# Estimates from a network trained on simulations for known or invented materials

Within ML-r2SCAN+rVV10, Se0.5Mg0.33Ge0.17 glass (remark: a learned potential made the glass) is found to have a formation energy per atom of -0.8 eV/atom.
Within ML-r2SCAN with HSE06 band edges, S vacancy in Cu2ZnSiS4 (Pmn21) (remark: further charges may be stable) is found to have a (0/1-) defect level above the top of the valence band of 1.7 eV.
Within ML-HSE06 hybrid DFT, C5H9Cl2N3 (P21/c) is found to have an estimated bandgap of 4.7 eV.
amorphous Ba57Al26Co17 oxynitride with 11% N was studied in ML-r2SCAN+rVV10 (remark: a learned potential made the glass), where its mass density (ρ) equals 5.0 g/cm³.
Within ML-r2SCAN meta-GGA, MoMnLa2As2N2 (Pc) is found to have an estimated bandgap of 0.0 eV.
monolayer ZrS3 on a TaC(100) electrode was studied in ML-r2SCAN+rVV10 with HSE06 band edges (remark: this method failed a lab check), where its electron Schottky barrier equals 0.0 eV.
Re on the As site (ReAs) in Ga26ReAs27 (F-43m) was studied in ML-r2SCAN with HSE06 band edges (remark: further charges may be stable), where its (0/1-) defect level above the top of the valence band equals 0.5 eV.
Within ML-PBEsol+U, Cr2RbKCl2O6 (P21/c) is found to have an ε_inf of 2.8.